Predictions of a model fitted to DFT for known or invented materials (not first-principles results)

With ML-r²SCAN, we obtain for the (100) surface of RhSnPS6 (Cmmm) a surface formation energy of 0.11 J m-2.
Calculations on a (110) slab of cubic YTc<sub>2</sub> (#227) with ML-r²SCAN yield a surface formation energy of 2.08 J m-2.
With ML-r²SCAN, we obtain for a (112) slab of orthorhombic La<sub>2</sub>Mg<sub>3</sub>Ga<sub>6</sub>Ni<sub>15</sub>Pt (#25) a surface formation energy of 1.57 J m-2.
Calculations on a (103) slab of tetragonal Zr<sub>2</sub>O<sub>2</sub>W (#139) with ML-r²SCAN yield a surface formation energy of 1.77 J m-2.